# Values estimated by a neural network

nickel-tungsten-zirconium amorphous alloy (47 at.% Ni, 45 at.% W and 8 at.% Zr) | ML-r2SCAN meta-GGA (remark: a learned potential made the glass) | formation energy 0.14 eV per atom